Calculated results with some random noise added

Compound	Symmetry	System	Theory	Remark	Result
bixbyite yttrium oxide	-	migration of the chlorine interstitial, q=-1	approximate r2SCAN meta-GGA	-	migration barrier (in all three dimensions) 1.66 eV
titanium nitride	-	vacancy-assisted diffusion of substitutional manganese on titanium sites	approximate r2SCAN meta-GGA	-	migration barrier (in all three dimensions) 3.01 eV
BAs	F-43m	Hf migration by the interstitial mechanism, zinc-blende, charge 0	approximate r2SCAN meta-GGA	-	migration barrier (in all three dimensions) 2.38 eV
ordered crystalline IGZO	-	migration of the manganese interstitial, q=+3, unpaired electrons: 4	approximate r2SCAN meta-GGA	In r2SCAN a form with the displaced host atom further from the guest, or the host further rearranged, lies up to 0.1 eV below the lowest compact form	migration barrier (along [0 1 0]) 1.07 eV